Estimates for ideal, clean interfaces

P3121 BeF2(10-10) on C2/m AlWO4(20-1)
functional: estimated r2SCAN+rVV10
ideal work of separation (W<sub>sep</sub>): 1.16 J/m^2

Fm-3m nickel (110)/P2/c indium tantalate (110) junction
functional: estimated r2SCAN+rVV10
remark: this method failed a lab check: work of separation
ideal work of separation (W<sub>sep</sub>): 1.57 J/m^2

Im-3m vanadium (110)/Fm-3m chromium nitride (100) junction
functional: estimated r2SCAN+rVV10
remark: this method failed a lab check: work of separation
ideal work of separation (W<sub>sep</sub>): 2.99 J/m^2

I4/mcm Co2B(101) on R-3m AgScO2(01-12)
functional: estimated r2SCAN+rVV10
remark: this method failed a lab check: work of separation
ideal work of separation (W<sub>sep</sub>): 1.6 J/m^2

Pnma CaSnO3(010) on Cmc21 Rb2Se3(010)
functional: estimated r2SCAN+rVV10
ideal work of separation (W<sub>sep</sub>): 0.81 J/m^2

P4/mmm NbRu (101)/P4/mmm platinum manganese (001) junction
functional: estimated r2SCAN+rVV10
ideal work of separation (W<sub>sep</sub>): 4.21 J/m^2

I4/mmm La<sub>2</sub>BiO<sub>2</sub> (101)/P4<sub>2</sub>/mnm tin dioxide (100) junction
functional: estimated r2SCAN+rVV10
remark: this method failed a lab check: work of separation
ideal work of separation (W<sub>sep</sub>): 1.51 J/m^2

P4/nmm SnO(001) on I-4 Cu2ZnSnS4(001)
functional: estimated r2SCAN+rVV10
ideal work of separation (W<sub>sep</sub>): 0.66 J/m^2

Im-3m lithium (100)/Fm-3m sodium fluoride (100) junction
functional: estimated r2SCAN+rVV10
remark: this method failed a lab check: work of separation
ideal work of separation (W<sub>sep</sub>): 0.46 J/m^2

P63/mmc Ti2GaN(0001) on P-3m1 SrZn2P2(0001)
functional: estimated r2SCAN+rVV10
remark: this method failed a lab check: work of separation
ideal work of separation (W<sub>sep</sub>): 2.78 J/m^2

nickel (001) on a dititanium nitride (101) (anti-rutile type) substrate
functional: estimated r2SCAN+rVV10
remark: this method has passed no lab check, and failed one on pairs that react
separation work: 3.93 J/m^2

Ccce AuSn<sub>4</sub> (001)/P-6m2 niobium nitride (10-10) junction
functional: estimated r2SCAN+rVV10
ideal work of separation (W<sub>sep</sub>): 0.9 J/m^2

P-3m1 silicon ditelluride (01-11)/I4/mmm indium (001) junction
functional: estimated r2SCAN+rVV10
ideal work of separation (W<sub>sep</sub>): 0.55 J/m^2

Fm-3m Pt(100) on Pmc21 InGaN2(110) [wurtzite (10-10)]
functional: estimated r2SCAN+rVV10
remark: this method failed a lab check: work of separation
ideal work of separation (W<sub>sep</sub>): 2.81 J/m^2

Pm-3m HoMg(110) on Pn-3m Cu2O(110)
functional: estimated r2SCAN+rVV10
remark: this method failed a lab check: work of separation
ideal work of separation (W<sub>sep</sub>): 3.28 J/m^2

Pnma Sr<sub>3</sub>GeO (001)/Ama2 Sr<sub>2</sub>SnS<sub>4</sub> (010) junction
functional: estimated r2SCAN+rVV10
ideal work of separation (W<sub>sep</sub>): 1.44 J/m^2

Fm-3m PtSn<sub>2</sub> (110)/Pm-3n trivanadium silicide (110) junction
functional: estimated r2SCAN+rVV10
ideal work of separation (W<sub>sep</sub>): 3.49 J/m^2

C2/m Ti<sub>8</sub>Se<sub>3</sub> (001)/P4/mmm CuAu (001) junction
functional: estimated r2SCAN+rVV10
ideal work of separation (W<sub>sep</sub>): 2.98 J/m^2

Im-3m sodium (110)/Fd-3m dititanium carbide (100) junction
functional: estimated r2SCAN+rVV10
ideal work of separation (W<sub>sep</sub>): 1 J/m^2

Im-3m tantalum (100)/I-42d CuBSe<sub>2</sub> (103) junction
functional: estimated r2SCAN+rVV10
remark: this method failed a lab check: work of separation
ideal work of separation (W<sub>sep</sub>): 2.72 J/m^2

Pmmn TaNi<sub>3</sub> (010)/Fm-3m rhodium (110) junction
functional: estimated r2SCAN+rVV10
ideal work of separation (W<sub>sep</sub>): 5.41 J/m^2

P6<sub>3</sub>/mmc dysprosium (0001)/P4<sub>2</sub>/mnm ruthenium dioxide (101) junction
functional: estimated r2SCAN+rVV10
ideal work of separation (W<sub>sep</sub>): 5.99 J/m^2

Pnma palladium monogermanide (011)/Cc gallium(III) sulfide (010) junction
functional: estimated r2SCAN+rVV10
remark: this method failed a lab check: work of separation
ideal work of separation (W<sub>sep</sub>): 0.74 J/m^2

Pmmn ruthenium diboride (100)/I4/mmm indium (110) junction
functional: estimated r2SCAN+rVV10
ideal work of separation (W<sub>sep</sub>): 2.03 J/m^2

Pbam Y<sub>4</sub>C<sub>5</sub> (100)/P6<sub>3</sub>/mmc molybdenum ditelluride (0001) junction
functional: estimated r2SCAN+rVV10
remark: this method failed a lab check: work of separation
ideal work of separation (W<sub>sep</sub>): 0.93 J/m^2

Fm-3m triiron aluminide (110)/I-42d copper gallium diselenide (101) junction
functional: estimated r2SCAN+rVV10
remark: this method failed a lab check: work of separation
ideal work of separation (W<sub>sep</sub>): 1.81 J/m^2

R-3m RbDyO<sub>2</sub> (10-14)/R-3c praseodymium aluminate (11-20) junction
functional: estimated r2SCAN+rVV10
ideal work of separation (W<sub>sep</sub>): 1.18 J/m^2

Fm-3m scandium antimonide (100)/I-42m Cu<sub>2</sub>CdSiTe<sub>4</sub> (001) junction
functional: estimated r2SCAN+rVV10
remark: this method failed a lab check: work of separation
ideal work of separation (W<sub>sep</sub>): 1.08 J/m^2

Fm-3m yttrium dihydride (111)/P-4m2 InGaSb<sub>2</sub> (112) [zincblende (110)] junction
functional: estimated r2SCAN+rVV10
remark: this method failed a lab check: work of separation
ideal work of separation (W<sub>sep</sub>): 1.18 J/m^2

P6/mmm LaZn<sub>5</sub> (0001)/Pnma chrome carbide (001) junction
functional: estimated r2SCAN+rVV10
ideal work of separation (W<sub>sep</sub>): 3.24 J/m^2

F-43m InP(111)A on R-3m TlBiS2(0001)
functional: estimated r2SCAN+rVV10
ideal work of separation (W<sub>sep</sub>): 0.36 J/m^2

Pnma FeB(110) on C2/m CuAl(001)
functional: estimated r2SCAN+rVV10
ideal work of separation (W<sub>sep</sub>): 3.13 J/m^2